Surrogate-model predictions

We ran ML-predicted r²SCAN+rVV10 on Fm-3m Au(111) on Amm2 BaTiO3(010) (remark: this method failed a lab check: work of separation) and found that its work of separation per unit area is 0.74 J/m^2. When P-6m2 MoP(10-11) on Pnma IrSi(101) is calculated with ML-predicted r²SCAN+rVV10, the work of separation per unit area is 3.53 J/m^2.